At the ML-r2SCAN level, Ta4PdPt7Rh12 (space group P2/m, no. 10) shows an E_coh (SOC) of 6.03 eV per atom.
According to ML-r2SCAN, BaSr3Ni6Bi4As8Ru2 (space group P-1, no. 2) has an E_coh (SOC) of 3.78 eV per atom.